bcc Cr, P in dilute solid solution by ML-r2SCAN meta-GGA => solution energy relative to the elemental solute -0.1 eV
cubic BeTe(100) grown on tetragonal WSi2(001) by ML-r²SCAN+rVV10 (remark: this method failed a lab check) => interface separation energy 1.6 J m⁻²